ML-r²SCAN predicts that tetragonal Co3Ga4Ge3V4 (space group I-4c2, No. 120) has a sunlight absorbed by an opaque piece of 46.7 %.
ML-r²SCAN predicts that hexagonal AsBSc2 (space group P63/mmc, No. 194) has a sunlight absorbed by an opaque piece of 51.3 %.
ML-r²SCAN gives orthorhombic AgBa3Pt (space group Cmmm, No. 65) a sunlight absorbed by an opaque piece of 49.6 %.
ML-r²SCAN gives monoclinic AgBiCoNa4Sb3 (space group C2/m, No. 12) a sunlight absorbed by an opaque piece of 56.8 %.
ML-r²SCAN gives tetragonal Ru3TiV2 (space group P4/mmm, No. 123) a sunlight absorbed by an opaque piece of 38.7 %.
ML-r²SCAN predicts that tetragonal AsSi5Y8 (space group I-4, No. 82) has a sunlight absorbed by an opaque piece of 53.6 %.
ML-r²SCAN predicts that tetragonal Al2Co6Ge3Ni (space group P42nm, No. 102) has a sunlight absorbed by an opaque piece of 47.1 %.
ML-r²SCAN predicts that Hf6CuBi2 (space group F-43m) has a sunlight absorbed by an opaque piece of 47.4 %.